Estimated by a model fitted to DFT

## C (space group #227), P substitutional adjacent to a Cr interstitial
surrogate HSE06 results
remark: shallow levels aren't counted
transition level ε(-1/0) measured down from the CBM: 0.84 eV

## 4H-SiC (space group #186), C-site Mg adjacent to C-site P
ML-HSE06 results
remark: shallow levels aren't counted
transition level ε(+1/+2) measured from the VBM: 0.65 eV